Estimated by a model fitted to DFT

| Formula | Space group | System | Theory | Remark | Result |
|---|---|---|---|---|---|
| monoclinic hafnium(IV) oxide | P2_1/c | Ni-La pair (Ni_i–La_Hf) | ML-predicted HSE06 | shallow levels aren't counted | transition level below conduction band (-1/-2) 0.2 eV |
| 4H-SiC | P63mc | Cl on C's site next to interstitial Cl | estimated HSE06 | - | binding energy (positive if they attract) (Cl_C(+3) + Cl_i(+1) → Cl_C–Cl_i(+4)) -1.23 eV |
| alpha-Al2O3 | R-3c | Li on Al's site next to Li on Al's site | ML-HSE06 | - | binding energy (positive if they attract) (Li_Al(-1) + Li_Al(0) → Li_Al–Li_Al(-1)) 1.09 eV |